These calculated values have been blurred a little, so none is exact.

The value we adopt for the approximate r²SCAN (VASP, relaxed) ΔE_seg (bulk reference) of the amorphous Ti0.50(Si,Ge)0.50 contact to Si0.5Ge0.5 with P replacing Ge in the film (wide sample 4, site 6, neighbouring atoms 5 Ti, 1 Ge and 1 Si) is about -0.9 eV.
The approximate HSE06+SOC data give the ΔE_seg (bulk reference) for the Al-for-Ge substitution on the amorphous side of the Ti0.50(Si,Ge)0.50/Si0.5Ge0.5 junction (sample 4, site 3, local environment: 4 Ti, 2 Ge, 1 Si) as -0.7 eV.
The approximate HSE06+SOC number for the ΔE_seg (bulk reference) of As substituting for Si on the film side of the interface between Si and amorphous Ti0.50Si0.50 (sample 7, site 3, coordinated by 7 Ti and 1 Si) is -0.82 eV.
System: the phosphorus dopant replacing silicon at site 8 of atomic plane 5 (coordinated by 4 Si) at the interface between silicon and amorphous Ti0.50Si0.50, wide sample 1; functional: approximate r²SCAN (Ansatz, on VASP's structure); ΔE_seg (bulk reference): about -0.10 eV.
Entry for S for Si in plane 1 (site 1, with 4 Si as neighbours) at a contact of amorphous Ti0.50Si0.50 on Si, sample 20: approximate HSE06+SOC ΔE_seg (bulk reference) = about -1.25 eV.
The table lists the approximate HSE06+SOC ΔE_seg (bulk reference) for As substituting for Si on the film side of the interface between Si and amorphous Ti0.50Si0.50 (sample 8, site 2, coordinated by 2 Ti and 4 Si) as about -0.7 eV.
Result for sample 10 of the junction between Si0.5Ge0.5 and amorphous Ti0.50(Si,Ge)0.50 with Al in place of Ge (atomic layer 1, site 2, first coordination shell: 3 Ti, 2 Ge, 1 Si), approximate r²SCAN (VASP, relaxed, k points: 4) level, ΔE_seg (bulk reference): about -0.32 eV.
For an amorphous Ti0.50Si0.50 contact on Si (sample 1) with B at void site 3 of the film, next to 1 Ti and 3 Si atoms, we find the approximate HSE06+SOC ΔE_seg (bulk reference) to be -0.9 eV.
The ΔE_seg (bulk reference) for a-Ti0.50(Si,Ge)0.50/Si0.5Ge0.5 interface model 4 with In_Ge in plane 4 (site 3, first shell of 1 Ge and 3 Si), according to approximate HSE06+SOC, is -0.5 eV.
As for As_Si at the a-Co0.50Si0.50/Si contact (plane 4, site 1, 4 Si neighbours, sample 1), the ΔE_seg (bulk reference) with approximate r²SCAN (VASP, unrelaxed, cells: 2, k points: 3, spin: False) comes out at -0.5 eV.
[approximate r²SCAN (VASP, relaxed, force limit: 0.01, spin orbit: False)] The ΔE_seg (bulk reference) for the amorphous Ti0.50(Si,Ge)0.50 contact to Si0.5Ge0.5 with Sb replacing Ge in the film (wide sample 6, site 20, neighbouring atoms 7 Ti, 1 Ge and 1 Si) is -0.55 eV.
For the S dopant occupying Si site 1 in plane 2 of an amorphous Ti0.50Si0.50 contact to Si (1 Ti and 4 Si nearest neighbors, sample 11), approximate r²SCAN (Ansatz, unrelaxed) gives the ΔE_seg (bulk reference) as -0.6 eV.
The entry for the As dopant occupying Si site 1 in layer 5 of an amorphous Ti0.50(Si,Ge)0.50 contact to Si0.5Ge0.5 (1 Ge and 3 Si nearest neighbors, sample 4) records the approximate r²SCAN (VASP, relaxed) ΔE_seg (bulk reference) as -0.45 eV.
The approximate r²SCAN (VASP, relaxed, spin orbit: False) result for the ΔE_seg (bulk reference) of the Sb dopant occupying Si site 3 in plane 2 of an amorphous Ti0.50Si0.50 contact to Si (2 Ti and 4 Si nearest neighbors, sample 14) is -0.90 eV.
The predicted ΔE_seg (bulk reference) for the P_Si defect with 1 Ti and 4 Si in its coordination shell at site 5 in plane 1 of the Si/a-Ti0.50Si0.50 junction (wide sample 6), using approximate r²SCAN (VASP, unrelaxed, cells: 2), is about -0.32 eV.
Approximate r²SCAN (VASP, relaxed, k points: 6) predicts the ΔE_seg (bulk reference) for B_Si at the a-Ti0.50Si0.50/Si contact (plane 5, site 2, 4 Si neighbours, sample 20) to be -0.28 eV.
Here the ΔE_seg (bulk reference) for an amorphous Ti0.50(Si,Ge)0.50 contact to Si0.5Ge0.5 (sample 2) with one Ge atom in the film (site 1, coordinated to 3 Ti and 3 Ge) replaced by C is given by approximate HSE06+SOC as about -0.2 eV.
